ML estimates for known or invented materials (not simulated directly):

[ML-r²SCAN+rVV10] Cu2CdSnTe4(001) on top of Ca3BiN(100), fit 2 (remark: this method failed a lab check): separation work = 1.1 J/m2
[ML-r²SCAN+rVV10 with HSE06 band edges] CdSiAs2(101)/Mg2SnO4(001) [Imma] [spinel (100)]: valence band offset Ev(CdSiAs2) − Ev(Mg2SnO4) = 2.8 eV